Machine-learning estimates, not calculations

| crystal | symmetry | system | theory | result |
|---|---|---|---|---|
| polar orthorhombic HfO2 | Pca21 | complex of a substitutional scandium impurity at the hafnium site and a substitutional barium impurity at the hafnium site (Sc_Hf–Ba_Hf) | surrogate hybrid DFT (HSE06) | binding energy Eb (Ba_Hf⁻² + Sc_Hf⁻¹ → (Ba_Hf–Sc_Hf)⁻³, positive if bound) -0.17 eV |
| diamond cubic Si | Fd-3m | interstitial H next to interstitial K | surrogate hybrid DFT (HSE06) | binding energy Eb (H_i⁺¹ + K_i⁺¹ → (H_i–K_i)⁺², positive if bound) -0.25 eV |